Task: estimate the ML model of a learned potential result for amorphous Si70Mg30 oxynitride with 34% N.
Answer: density 2.70 g/cm³